Surrogate-model predictions

monoclinic hafnia, Ni–Fe defect pair (Ni$_{\mathrm{i}}$–Fe$_{\mathrm{Hf}}$) by surrogate HSE06 -> E$_b$ (positive if bound) for neutral defects 3.25 eV
β-silicon carbide, S–N defect pair (S$_{\mathrm{Si}}$–N$_{\mathrm{C}}$) by ML-HSE06 -> E$_b$ (positive if bound) for E$_F$ at the CBM 1.24 eV
m-zirconium dioxide, C–Ba defect pair (C$_{\mathrm{O}}$–Ba$_{\mathrm{Zr}}$) by surrogate HSE06 -> E$_b$ (positive if bound) for E$_F$ at the CBM -1.47 eV